Estimates from a network trained on simulations for real and hypothetical materials (not simulated directly)

ML-HSE06 + spin-orbit coupling gives InxGa1−xP (x = 0.625)/AlAs1−xPx (x = 0.6875) (substrate: GaAs(001)) (remark: this method failed a lab check) a conduction band discontinuity ΔEc (positive if higher in AlAs0.3125P0.6875) of -0.2 eV.
ML-r2SCAN predicts that a Bi3Ga electrode on amorphous HfO2 (remark: a learned potential made the glass) has an unrelaxed work of adhesion of 0.4 J m⁻².